Surrogate-model predictions for materials that may not exist

Q: What does ML-r2SCAN+U give for Hf and V on each other's sites in Sr3HfVO7 [I4mm] (charge: 0)?
A: The close anti-site pair energy is -0.11 eV.

Q: What does ML-r2SCAN+rVV10 with HSE06 band edges give for Ba(110) deposited on BN(0001) (layered boron nitride type)?
A: The Schottky barrier height for electrons is 1.08 eV.

Q: What does ML-r2SCAN meta-GGA give for non-crystalline Sn19.7Zn11.7In3.4Zr3O62.2 (remark: a learned potential made the glass)?
A: The static dielectric constant is 15.5.

Task: estimate the ML-HSE06 + spin-orbit coupling result for the Al0.1875Ga0.8125As0.375Sb0.625/In0.875Al0.125As0.8125P0.1875 heterojunction on InP(001) (remark: this method failed a lab check).
Answer: ΔEc (In0.875Al0.125As0.8125P0.1875 relative to Al0.1875Ga0.8125As0.375Sb0.625) -0.62 eV